Estimates from a network trained on simulations for materials that may not exist (not simulated directly)

ML-r2SCAN run on Sn2NbLu3O10 in P4_2/nmc, tetragonal finished: mean lattice thermal conductivity with one isotope of each element at 300 K by the Boltzmann equation in r2SCAN = 1.8 W/(m K)
ML-r2SCAN+U run on VIn3O7 in Cmcm, orthorhombic, 300 K finished: isotopically pure lattice thermal conductivity = 2.2 W/(m K)